Estimates, from a fitted model

# ML-estimated mean atomic volume [Å³]; ML-estimated formation enthalpy [eV/atom]
UNiN<sub>6</sub>O<sub>14</sub> is 13.5 -0.75
NpGe2Ru2 is 17.5 -0.56
Cs<sub>2</sub>U<sub>2</sub>Cr<sub>3</sub>O<sub>16</sub> is 17.6 -2.40
ThFeTe<sub>3</sub> is 28 -0.89
Cmcm KNpLiS3 is 24 -1.73
Th<sub>5</sub>CuH<sub>12</sub>Br<sub>3</sub>O is 14.3 -1.06
U<sub>0.97</sub>Np<sub>0.03</sub>TlB<sub>5</sub>O<sub>11</sub>F is 12.9 -2.66
NpMn4Cu3O12 is 10.1 -1.85
RbU<sub>3</sub>I<sub>4</sub>O<sub>7</sub> is 25 -2.57
Tl<sub>2</sub>CdU<sub>2</sub>O<sub>14</sub>H<sub>12</sub> is 12.1 -1.53
RbPuSb<sub>2</sub>S<sub>7</sub> is 26 -0.85
Na<sub>4</sub>U<sub>2</sub>Te<sub>5</sub> is 32 -1.09
Pu2Y3Si3Rh6 is 18.3 -0.97
Ce<sub>3</sub>AmC<sub>2</sub>Br<sub>2</sub> is 24 -1.20
KUAs<sub>2</sub>O<sub>9</sub> (P-1, #2) is 15.6 -2.17
HLu(UO<sub>4</sub>)<sub>2</sub> is 13.5 -3.12
Np<sub>3</sub>In<sub>6</sub>Sb<sub>2</sub>As<sub>6</sub> is 26 -0.54
NbPoAs (P4/nmm, #129) is 22 -0.38
Th<sub>2</sub>C is 24 -0.47